Neural-network predictions for possibly hypothetical materials.

Crystal  Space group  Case  Theory  Remark  Result
Ca3La2UP6  No. 12  -  ML-r²SCAN+rVV10, quasi-harmonic to first order  -  mean linear thermal expansion at 300 K by r2SCAN 10 10⁻⁶/K
Ce3In  No. 166  (01-15) slab  ML-r2SCAN  -  surface energy 0.9 J/m2
ordered LaMo0.125W0.875BrO4  No. 146  antisite bromine on the oxygen sublattice, growth conditions most conducive to defect formation  ML-r²SCAN with HSE06 band edges  further charges may be stable  formation energy with Fermi level in mid gap 1.3 eV
Na3WO3F3  R3  -  ML-r2SCAN  without LO-TO splitting  highest zone-center phonon frequency 903 cm-1
Na3ScAgSeO14  No. 146  -  ML-r2SCAN  -  hole mass 11 m_e
I4/mmm Ba2ZrS4(001) on F-43m BN(100)  -  -  ML-r²SCAN+rVV10 with HSE06 band edges  -  valence offset (film less substrate) -0.5 eV
AlSb0.1875As0.8125/GaSb0.3125As0.6875 heterojunction, strained to InP (001)  -  -  ML-HSE06 + spin-orbit coupling  this method failed a lab check  hole barrier from the first layer into the second -0.6 eV
MnV10Al9  No. 87  (210) slab  ML-RPBE  -  adsorption energy of H by RPBE -0.8 eV
amorphous Y37Th30Ta17Si16 oxide  -  -  an ML model of a learned potential  -  density 5.5 g/cm³
Tb2LuTm3  No. 15  neutral thulium vacancy, Tm-rich  ML-r2SCAN  -  formation energy 1.8 eV
AlP0.9375As0.0625/Ga0.1875Al0.8125As heterojunction, strained to Ge (110)  -  -  ML-HSE06 + spin-orbit coupling  this method failed a lab check  hole barrier from the first layer into the second -0.4 eV
P63/mmc Zr(0001) on R-3 CaPtF6(01-12)  -  -  ML-r²SCAN+rVV10 with HSE06 band edges  this method failed a lab check  electron barrier 1.3 eV